Estimates, from a fitted model

Columns: ML-estimated band gap [electron volts]; ML-estimated low-frequency dielectric constant
TmW0.05Mo0.95O4Cl = 3.21, 10.0
In2ReTeAs2Se7 = 0.93, 34.8
In1.8Sc0.2MnNiO6 = 1.72, 21.5
copper tantalum gold selenide CuTaAuSe3 = 0.92, 17.8
Ca0.42Sr1.58CoSi2O7 = 3.95, 8.8
thallium cadmium selenide Tl2Cd3Se4 = 1.70, 21.9
strontium praseodymium rubidium sulfide SrPrRbS3 = 3.58, 11.0
Cmcm CsCe0.6Y1.4CuSe4 = 1.43, 13.2
Hg3AsSe1.36S2.64Br = 2.30, 20.5
Sr1.9Ba0.1NiWO6 = 3.20, 16.9
copper yttrium gallium sulfide CuY0.94Ga0.06S2 = 2.38, 12.8
InSBrO3 = 4.07, 8.4
nickel strontium oxide Ni0.58Sr0.42O = 2.47, 13.0
CsGe4.95Mn0.05BO12 = 4.49, 7.9
TbTeCl = 1.76, 13.4
Cu0.646K0.034Ga0.64Ge0.35S2 = 2.42, 9.6
strontium calcium zinc antimonide SrCaZnSb2 = 0.62, 17.9
sodium cesium silver selenide Na0.8Cs1.2Ag4Se3 = 1.00, 13.9
In2Sn2S5 = 1.48, 30.0
cubic nickel scandium sulfide Ni0.95Sc0.05S2 (#205) = 0.47, 12.1
Mo0.2W0.8Se1.72S0.28 = 1.67, 13.0
Cd2SeCoO6 = 2.75, 10.3
In0.53Ga0.259Sc0.111Al0.1As = 1.06, 14.7
Li4O5S = 7.55, 6.2